In the case of tetragonal Co1.07S0.2Te0.8 (P4/nmm), the room-temperature ML-estimated lattice constant a is 2.771 Å.
In the case of ErSi2Pt5 (I4/mmm), the room-temperature ML-estimated lattice constant a is 5.343 Å.
In the case of cubic Eu0.92Ba0.08O (Fm-3m), the room-temperature ML-estimated lattice constant a is 5.856 Å.